| compound | symmetry | case | method | result |
|---|---|---|---|---|
| CuScSiS4 | P1 | (2-12) surface | ML-r2SCAN+rVV10 | surface formation energy 0.57 J/m² |
| orthorhombic TaTiAu₂ | Cmm2 | - | ML-r2SCAN | formation energy per atom -0.25 eV atom⁻¹ |